## Zn2SnO4 (Pnma), Zn on Sn's site, in the growth that favours it most
ML-r2SCAN with HSE06 band edges results
remark: further charges may be stable
formation energy ΔE_f with the Fermi level at the center of the bandgap: 3.06 eV

## Tl₁₅Sb₂P₃O₂₀ (P6₃)
ML-DFT (r2SCAN) results
remark: without LO-TO splitting
highest optical phonon frequency at Γ: 990 cm^-1

## CsAgO(110) deposited on CaF₂(110)
ML-r2SCAN+rVV10 with HSE06 band edges results
valence band step from CaF₂ to CsAgO: 3.74 eV

## Ni₂GaGe (R-3)
ML-DFT (r2SCAN) results
incompressibility: 158 GPa

## Na₉Y₄Tl₃Cl₂₄ (C2/c), (11-1) surface, from the bulk band edges
ML-r2SCAN+U+rVV10 results
ionization potential (IP): 6.97 eV

## MgLuZr₂N₄ (Imma)
ML-DFT (r2SCAN) results
predicted bandgap energy: 0.00 eV

## melt-quenched amorphous Si-Ti-O-N (cation ratio Si:Ti = 80:20, N/(N+O) = 0.41)
ML-DFT (r2SCAN) results
remark: a learned potential made the glass
dielectric constant κ (static): 8.2

## La3Al9CoRh7 (Fmm2), (102) surface
ML-RPBE results
RPBE ΔE_ads(*N): -0.98 eV

## Sb₃Mo₂Rh (Ama2)
ML-DFT (r2SCAN) results
free-carrier plasma frequency: 2.32 eV

## Li₉Nb₁₄S₂₈ (P-1)
ML-DFT (r2SCAN) results
incompressibility: 65 GPa

## In0.375Ga0.625As0.125Sb0.875/In0.1875Al0.625Ga0.1875As0.25Sb0.75 on GaSb(001)
ML-HSE06 + spin-orbit coupling results
remark: this method failed a lab check
valence band step from In₀.₁₈₇₅Al₀.₆₂₅Ga₀.₁₈₇₅As₀.₂₅Sb₀.₇₅ to In₀.₃₇₅Ga₀.₆₂₅As₀.₁₂₅Sb₀.₈₇₅: 0.41 eV

## hydrogen in gold at 550 K
ML-DFT (r2SCAN) results
ΔG_seg at grain boundaries: -0.14 eV